Surrogate-model predictions for known or invented materials.

Formula  Theory  Remark  Modulus of elasticity [GPa]
amorphous Al59Si36H5 at 2.242 g/cm³  ML-r²SCAN+rVV10  a learned potential made the glass  97